Surrogate-model predictions

I4/m Zr₅Te₄(110) on a Cmcm YGe₃(021) substrate / estimated r2SCAN+rVV10 / work of separation W_sep 1.1 J/m^2
Cmcm VB(010) on a Cmcm CaAg(010) substrate / estimated r2SCAN+rVV10 / work of separation W_sep 2.2 J/m^2
Fm3̄m Ir(100) on a Pm3̄n Nb₃Ge(100) substrate / estimated r2SCAN+rVV10 / work of separation W_sep 5.2 J/m^2
CuAu(101) in contact with orthorhombic perovskite-type SrSnO₃(001) / estimated r2SCAN+rVV10 (remark: this method failed a lab check: a work of adhesion's change between two substrates) / work of separation W_sep 1.3 J/m^2
Amm2 KNbO₃(100) on a Pbam Bi₂Al₄O₉(001) substrate / estimated r2SCAN+rVV10 / work of separation W_sep 0.5 J/m^2
Fm3̄m Rh(110) on a Pm3̄m KMgF₃(100) substrate / estimated r2SCAN+rVV10 (remark: this method failed a lab check: work of separation) / work of separation W_sep 0.8 J/m^2
Ni(001) in contact with Si-terminated A15-type Mo₃Si(110) / estimated r2SCAN+rVV10 (remark: this method has passed no lab check, and failed one on pairs that react) / work of separation W_sep 4.3 J/m^2
P6̄m2 NbN(101̄1) on a Cmcm CaTi₂O₄(021) substrate / estimated r2SCAN+rVV10 / work of separation W_sep 3.7 J/m^2
Fd-3m ScNi2(111) on Pm-3m LiTl(100) / estimated r2SCAN+rVV10 / work of separation W_sep 2.2 J/m^2
Fm-3m LaBi(100) on P-3m1 MgBr2(0001) / estimated r2SCAN+rVV10 (remark: this method failed a lab check: work of separation) / work of separation W_sep 0.2 J/m^2
P4/mmm FePt(001) on a P6₃/mmc Lu(0001) substrate / estimated r2SCAN+rVV10 / work of separation W_sep 4.4 J/m^2
I4₁/amd HfSiO₄(110) on a Fm3̄m CaTe(100) substrate / estimated r2SCAN+rVV10 / work of separation W_sep 0.5 J/m^2
Pm-3n W(110) on P-6m2 MoP(10-11) / estimated r2SCAN+rVV10 / work of separation W_sep 4.4 J/m^2
I4̄2d ZnSnAs₂(110) on an I4/mmm SnF₄(001) substrate / estimated r2SCAN+rVV10 / work of separation W_sep 0.3 J/m^2
P4/mbm KAlF₄(001) on a P3̄1m CdAs₂O₆(101̄2) substrate / estimated r2SCAN+rVV10 / work of separation W_sep 0.4 J/m^2
P6₃/mcm Zr₅Al₃C(101̄0) on an I4/mmm Y₂BiO₂(001) substrate / estimated r2SCAN+rVV10 / work of separation W_sep 2.2 J/m^2
P6₃/mmc Os(101̄1) on a P6₃/mmc WB₂(0001) substrate / estimated r2SCAN+rVV10 / work of separation W_sep 7.1 J/m^2
Fm3̄m LaMg₃(100) on a Cmc2₁ Ca₃Ti₂O₇(100) substrate / estimated r2SCAN+rVV10 (remark: this method failed a lab check: work of separation) / work of separation W_sep 1.5 J/m^2
P6̄m2 MoP(101̄0) on a C2/m Ni₃Sn₄(100) substrate / estimated r2SCAN+rVV10 / work of separation W_sep 2.6 J/m^2
Im3̄m Ta(111) on a P4/mmm MnPt(110) substrate / estimated r2SCAN+rVV10 / work of separation W_sep 4.2 J/m^2
P2₁/c Pt₅Se₄(001) on a Fm3̄m Ir(110) substrate / estimated r2SCAN+rVV10 / work of separation W_sep 2.8 J/m^2
I4/mcm Mo₂B(001) on an I4₁/amd BaCu₂O₂(001) substrate / estimated r2SCAN+rVV10 (remark: this method failed a lab check: work of separation) / work of separation W_sep 2.3 J/m^2
C2/m NbAs2(20-1) on I4/mmm Sr2TiO4(110) / estimated r2SCAN+rVV10 (remark: this method failed a lab check: work of separation) / work of separation W_sep 1.1 J/m^2
F-43m TaRuSb(110) on Pnma YCrO3(001) / estimated r2SCAN+rVV10 / work of separation W_sep 2.4 J/m^2
Im3̄m Ra(100) on a C2/m Al₂O₃(100) substrate / estimated r2SCAN+rVV10 (remark: this method failed a lab check: work of separation) / work of separation W_sep 0.4 J/m^2
P6₃/mmc Zr(101̄1) on a Pa3̄ PtAs₂(110) substrate / estimated r2SCAN+rVV10 (remark: this method failed a lab check: work of separation) / work of separation W_sep 3.8 J/m^2
Im3̄m Fe(110) on a Pmn2₁ Cu₂HgSiS₄(010) substrate / estimated r2SCAN+rVV10 (remark: this method failed a lab check: work of separation) / work of separation W_sep 2 J/m^2
F4̄3m InAs(110) on a F4̄3m ScNiSb(110) substrate / estimated r2SCAN+rVV10 / work of separation W_sep 2 J/m^2
P212121 BaGeO3(001) on P4/nmm LaOBr(001) / estimated r2SCAN+rVV10 / work of separation W_sep 0.3 J/m^2
Fm3̄m Ir(110) on a Fmmm Cs₂P₃(001) substrate / estimated r2SCAN+rVV10 (remark: this method failed a lab check: work of separation) / work of separation W_sep 0.7 J/m^2
R3̄m B₆As(101̄1) on a Pnma LaLuO₃(001) substrate / estimated r2SCAN+rVV10 / work of separation W_sep 2.1 J/m^2
Pm-3m VIr3(110) on Fm-3m CaF2(110) / estimated r2SCAN+rVV10 (remark: this method failed a lab check: work of separation) / work of separation W_sep 1.3 J/m^2